# A fitted model's guesses for materials that may not exist

[ML-DFT (r2SCAN)] PdGa5 on CdS(10-10): energy per unit interface area = 0.26 J/m2
[ML-DFT (r2SCAN)] Ni3Ge on BP(110): energy per unit interface area = 1.54 J/m2
[ML-DFT (r2SCAN)] GaN(0001) contacted by Ta₃Sb: energy per unit interface area = 0.51 J/m2
[ML-DFT (r2SCAN)] ZnSe(001) contacted by CuSe₂: energy per unit interface area = 0.52 J/m2
[ML-DFT (r2SCAN)] InP(110) contacted by Nb₄N₅: energy per unit interface area = 1.64 J/m2
[ML-DFT (r2SCAN)] 4H-SiC(0001̄) contacted by Pt₇Cu: energy per unit interface area = -0.69 J/m2
[ML-DFT (r2SCAN)] diamond(111) contacted by Sc₃In: energy per unit interface area = 1.88 J/m2
[ML-DFT (r2SCAN)] diamond(110) contacted by Gd: energy per unit interface area = 2.57 J/m2
[ML-DFT (r2SCAN)] Ca on c-BN(110): energy per unit interface area = 2.40 J/m2
[ML-DFT (r2SCAN)] GaAs(100) contacted by Mo₃Ge: energy per unit interface area = 1.41 J/m2
[ML-DFT (r2SCAN)] AuZn on β-Ga2O3(001): energy per unit interface area = 0.98 J/m2
[ML-DFT (r2SCAN)] CdTe(001) contacted by TaS₂: energy per unit interface area = 0.32 J/m2
[ML-DFT (r2SCAN)] CoGa3 on Cd2SeTe(001): energy per unit interface area = 0.68 J/m2
[ML-DFT (r2SCAN)] HfSi2 on InGaP2(110): energy per unit interface area = 0.43 J/m2
[ML-DFT (r2SCAN)] Ni on Si(111), with segregated N: energy per unit interface area = -1.68 J/m2
[ML-DFT (r2SCAN)] ScSb on 6H-SiC(000-1): energy per unit interface area = 1.67 J/m2